ML-DFT-r2SCAN predicts that Zn3Pd2Al18 (Fd-3m, No. 227) has a plasma frequency of 3.73 eV.
ML-DFT-r2SCAN predicts that NbN6 (P6/mmm) has a plasma energy in r2SCAN of 2.96 eV.
ML-DFT-r2SCAN predicts that Ca8CuAg2 (Cm, No. 8) has a plasma frequency of 2.68 eV.
ML-DFT-r2SCAN gives Ba3Ag4Zn2 (C2/m, No. 12) a plasma frequency of 3.52 eV.
ML-DFT-r2SCAN gives La3PrAl24Pd16 (P63/mmc) a plasma frequency of 3.42 eV.
ML-DFT-r2SCAN predicts that NbFeNiRh (Pmmm, No. 47) has a plasma frequency of 4.18 eV.
ML-r2SCAN, from the Fermi surface gives BaAg2Al (Pnma) a mean plasma frequency of 2.41 eV.
ML-DFT-r2SCAN gives La4Zn2In2NiPt (I4/mmm, No. 139) a plasma frequency of 2.97 eV.
ML-r2SCAN+rVV10 gives Ag2SnTe3 (Imm2, No. 44) a plasma frequency of 0.72 eV.
ML-DFT-r2SCAN gives La2Mg4Co3Ni3GeSb (Amm2, No. 38) a plasma frequency of 1.99 eV.
ML-DFT-r2SCAN gives CeTi3SiRu3C (Pc, No. 7) a plasma frequency of 1.94 eV.
ML-DFT-r2SCAN gives MnPt5As (P4/mmm, No. 123) a plasma frequency of 4.73 eV.
ML-DFT-r2SCAN gives Hf2RuAl3 (R-3c, No. 167) a plasma frequency of 3.51 eV.
ML-DFT-r2SCAN gives CaPd2Sn (Pmmn, No. 59) a plasma frequency of 5.05 eV.
ML-DFT-r2SCAN predicts that LaHfNi4Al2 (P-6m2) has a plasma frequency of 4.25 eV.
ML-DFT-r2SCAN gives Sr7Y (P3, No. 143) a plasma frequency of 1.46 eV.
ML-DFT-r2SCAN gives Ca2AuZn7 (P4mm, No. 99) a plasma frequency of 6.32 eV.
ML-DFT-r2SCAN predicts that FrGaN4 (I41/amd) has a plasma frequency of 2.22 eV.
ML-DFT-r2SCAN predicts that K2Mg5Sn3 (I4/mmm) has a plasma frequency of 1.50 eV.
ML-DFT-r2SCAN predicts that Ba3AlZnIn2Sn (C2/m, No. 12) has a plasma frequency of 2.21 eV.
ML-DFT-r2SCAN gives YCo12B6 (R-3m, No. 166) a plasma frequency of 2.78 eV.
ML-DFT-r2SCAN gives Ti2AgC (Cmcm, No. 63) a plasma frequency of 2.99 eV.
ML-DFT-r2SCAN gives Ag2MnGaS4 (I-4, No. 82) a plasma frequency of 1.80 eV.
ML-DFT-r2SCAN gives SrGaAg (P63/mmc) a plasma frequency of 4.75 eV.
ML-DFT-r2SCAN gives BaCa2Au9 (R-3m, No. 166) a plasma frequency of 4.01 eV.
ML-DFT-r2SCAN gives Y2VGa3 (P6_3/mmc, No. 194) a plasma energy in r2SCAN of 1.83 eV.
ML-DFT-r2SCAN gives MgZr2Zn6 (P6/mmm, No. 191) a plasma frequency of 4.14 eV.
ML-DFT-r2SCAN gives CaY2SiS4 (P2/m, No. 10) a plasma frequency of 2.36 eV.
ML-DFT-r2SCAN predicts that Ba5In2Sn (I4/mcm, No. 140) has a plasma frequency of 1.44 eV.
ML-DFT-r2SCAN predicts that LaCo4Rh (Cmmm) has a plasma frequency of 3.66 eV.
ML-r2SCAN+rVV10, from the Fermi surface predicts that BiIr2O7 (Pmm2, No. 25) has a mean plasma frequency of 2.19 eV.
ML-DFT-r2SCAN predicts that Ti2V2W3Zn (P4/mmm, No. 123) has a plasma frequency of 3.99 eV.